All results below come from a machine-learned surrogate that estimates what the named method would give; none is a calculation or measurement. Some random noise has been added.

In the case of interstitial Zr and Nb on the Hf sublattice on neighbouring sites in monoclinic HfO2 (remark: all defects neutral), the pair binding energy from ML-estimated HSE06 is 1.07 eV.
For a system consisting of one La atom in place of a host Sr atom and a single W interstitial in adjacent positions in the tetragonal SrTiO3 lattice (remark: all defects neutral), the ML-estimated HSE06 pairwise binding energy is 0.4 eV.
Using ML-estimated HSE06, we find that the binding energy (energy released when two neutral defects form a neutral pair) for a substitutional Mn atom next to the Ba_Si substitutional defect in silicon is about 2.2 eV.
Our ML-estimated HSE06 estimate of the neutral-state binding energy for an extra Ti atom between lattice sites next to Cr at a site normally held by Zn in zinc-blende ZnS is about 2.65 eV.
ML-estimated r2SCAN+rVV10 | Si-ended Mo3Si(110) (A15 structure) coated with Pb(001), with C at an areal density of 4.0 nm^-2 at the boundary (remark: this method has passed no lab check, and failed one on pairs that react) | interfacial work of separation | 0.9 J/m²
When a vacancy whose nearest neighbours include three S and one Si in Ge (Fd-3m) is treated with ML-estimated HSE06, the total complex binding energy (summed formation energies of the neutral constituents minus that of the neutral cluster) is 6.7 eV.
